Surrogate-model predictions

* cubic BAs, defect pair of a silicon-for-arsenic substitution and a fluorine-for-arsenic substitution: estimated HSE06 binding energy (positive if they attract) (F_As(-1) + Si_As(-1) → F_As–Si_As(-2)) 0.01 eV
* 3C-SiC, defect pair of a silicon-site vacancy and a calcium-for-silicon substitution: ML-predicted HSE06 binding energy (positive if they attract) (Ca_Si(-2) + v_Si(0) → Ca_Si–v_Si(-2)) 0.8 eV